Learned estimates of DFT results for known or invented materials (not first-principles results)

| Crystal | Symmetry | Functional | Distance to the next valence band of its spin [eV] |
|---|---|---|---|
| Y$_{12}$Mn$_3$Sn$_4$S$_{29}$ | No. 7 | ML-r2SCAN | 0.01 |
| Rb2C2PuO6 | Cm | ML-r²SCAN+U | 0.15 |
| Cs$_4$Rb$_2$Eu$_3$I$_3$O$_{18}$ | No. 225 | ML-r2SCAN | 0.00 |
| TaNiLaSrO6 | F-43m, no. 216 | ML-r²SCAN+U | 0.00 |